{"formula": "Rb5Li7Sn8P10", "sg": "Cmm2", "xc": "ML-r2SCAN", "remark": "without LO-TO splitting", "highest-frequency Γ mode without LO–TO splitting [cm^-1]": 398}